Estimates, from a fitted model

For each compound: ML-estimated melting temperature [K]; ML-estimated Debye temperature [kelvins]; ML-estimated heat of formation [eV per atom]; ML-estimated volume per atom [Å³ per atom]; ML-estimated bulk modulus [GPa]
La4Zr3Se12 (#2) = 1724 244 -1.91 25.0 66
ZnGa2Se2S2 = 1403 288 -0.89 22.3 51
PtPbO3 = 1416 270 -0.86 13.77 120
Na2YNiF7 = 1208 403 -3.29 12.76 61
Rb8PbO6 (#148) = 993 198 -1.36 23.0 34
Sr3NCl3 = 1281 275 -2.22 26.3 41
Al3V9Sn2 = 1667 410 -0.23 15.05 140
YbGe3 = 1107 292 -0.45 19.58 75
Zn0.92Se0.95Ga0.08P0.05 = 1556 277 -0.83 22.7 64
K3TbI6 (#225) = 913 116 -1.67 44.9 11
MnHoGaSe4 = 1363 219 -1.24 25.2 51
H4MoO (#2) = 548 375 -0.41 8.60 31
Na3S2F15 = 343 216 -2.28 13.64 12
NaGaSe2 = 1042 207 -1.02 24.2 31
SrGa2GeSe6 (#146) = 1123 218 -0.97 25.8 38
Au24Pt76 = 1663 224 0.04 15.32 250
HoMnNi4 = 1550 340 -0.34 13.96 140
Ti3Tl5 = 1151 201 -0.03 21.4 77
NbCu2 = 1419 381 -0.03 13.66 170
K3LaCl6 = 939 195 -2.43 32.2 17
Sn3Sb2 = 621 201 -0.08 28.6 44
CeYO3 = 2538 421 -3.89 15.00 140
ordered GdTe0.5S2.5 = 1382 233 -1.49 22.8 54
Ho2Mn3In6O15 = 1940 404 -2.34 12.99 160
ZnRu2O4 = 1689 420 -1.25 10.94 190
NBr3 = 249 121 0.20 29.6 8.0
BiCl = 581 117 -0.64 30.7 20
V5Zn24 = 1065 330 -0.07 14.82 100
PtCu5 = 1273 318 -0.09 12.40 170
TlAuBr4 = 516 103 -0.50 32.3 15
HfTeO5 = 1766 459 -2.26 12.09 150
Ca2SeO5 = 1508 411 -2.34 13.98 70